ML-HSE06 with spin-orbit coupling where it matters, over all directions gives YSc3O6 in Ia-3 (carriers: electrons) a mean electron mass of 1.0 electron masses.

ML-r2SCAN gives trigonal Ac2TeSF2 in #164 an estimated band gap of 1.9 eV.

ML-r²SCAN+rVV10 predicts that Sr3N6Te2 in C2/m has a shear modulus of 25 GPa.

ML-r2SCAN predicts that tetragonal CeBaS (cerium barium sulfide) in #129 has a plasma frequency of 2.0 eV.

ML-r2SCAN gives rhombohedral intermetallic Zr7Ta6Fe4Ru3 in #166 an energy of formation of -0.2 eV per atom.

ML-HSE06 predicts that CaSbF5 in P21/c has an estimated band gap of 5.8 eV.

ML-r2SCAN predicts that crystalline IrPd deposited on a-HfSiO4 (remark: a learned potential made the glass; this method failed a lab check) has an effective work function of 5.4 eV.

ML-r2SCAN gives orthorhombic intermetallic Y2Zn3 in #43 a plasma frequency of 2.8 eV.

an ML model of the study of a defect (r²SCAN+rVV10, against HSE06's band edges) predicts that argon in an interstitial position in monoclinic Ge2TeSe in #6 (remark: further charges may be stable) has a defect's formation energy in mid-gap, under the growth that favours it of 2.8 eV.

ML-HSE06 predicts that orthorhombic Na3Sr3Ta2NbSn3O18 in #31 has an estimated band gap of 4.4 eV.

ML-r2SCAN predicts that tetragonal intermetallic YbSn in #123 has a resistivity at 300 K of 15 μΩ cm.

ML-HSE06+SOC predicts that the Ga0.1875Al0.8125P/Ga0.5625Al0.4375As interface on a (001) GaAs substrate (remark: this method failed a lab check) has a hole barrier from the first layer into the second of -0.6 eV.

ML-r²SCAN+rVV10 predicts that monolayer arsenene/palladium(111) has a unrelaxed work of separation of 2.0 J/m².

ML-r2SCAN predicts that TlRh3S5 in C2/m has a shear modulus of 39 GPa.

ML-r2SCAN predicts that β-Ga2O3(100) with a V3Pt overlayer has an interface energy of 0.3 J/m².

ML-r2SCAN predicts that the neutral magnesium vacancy in orthorhombic MgY2S4 (magnesium yttrium sulfide) in #62 (at the Mg-rich extreme) has a defect formation energy of 5.9 eV.

ML-r²SCAN+rVV10 with HSE06 band edges gives a film of CuPd(110) on bismuth oxide (010) (bismite type) an electron barrier of 1.5 eV.

ML-r2SCAN gives the (101) surface plane of orthorhombic Ho2GaSe (holmium gallium selenide) in #63 a work function of 3.3 eV.

ML-r²SCAN+rVV10 predicts that non-crystalline AlTeSe (atomic ratio Al:Te:Se = 35:21:44) (remark: a learned potential made the glass) has a formation energy of -0.6 eV/atom.

ML-r²SCAN+rVV10 with HSE06 band edges predicts that hexagonal palladium monotelluride (0001) on an orthorhombic calcium sulfate (001) substrate (remark: this method failed a lab check) has an electron barrier of 4.6 eV.

ML-HSE06 predicts that orthorhombic CsSrTaO4 (cesium strontium tantalum oxide) in #62 has an estimated band gap of 5.7 eV.

ML-RPBE gives the (01-14) surface plane of trigonal Y6ZnTe5 (yttrium zinc telluride) in #164 an adsorption energy of H by RPBE of -0.3 eV.

ML-RPBE gives the (211) surface of WIr3 in I4/mmm an adsorption energy of O by RPBE of -0.5 eV.

ML-r²SCAN+rVV10 gives the (110) surface of Y2O2(CO3) in Cmcm an ionization potential of 6.8 eV.